* LiErGe (space group P6̄2m): ML-r²SCAN ⟨ε_2^inter⟩ (800–2500 nm) 10.9
* Sr₄Pm₅Al₁₀Cu₆Ag₂₄ (space group Pmc2₁): ML-r²SCAN average volume per atom 19.5 Å³/atom
* Sc₆Zn₈SnPt₄Au₈ (space group Immm): ML-r²SCAN stiffness matrix element C13 107 GPa
* tetragonal molybdenum disilicide (001) covered by cubic iron(100): ML-r2SCAN+rVV10 shortest interfacial contact distance 2.27 Å
* Y3Al8Ag6W4 (space group P63/mmc): ML-r²SCAN plasmonic FOM (−Re ε/Im ε) at 633 nm 0.07
* TiSrSn (space group P6₃/mmc): ML-r²SCAN lowest free-carrier plasma energy 1.02 eV
* (Mn₆H₁₂N₁₀)Cl₂ (space group P1̄): ML-r2SCAN with spin–orbit coupling conduction-band spin splitting 0.0 meV
* CaLaAuS₃ (space group Cmcm): ML-r²SCAN pressure derivative of the band gap 25 meV/GPa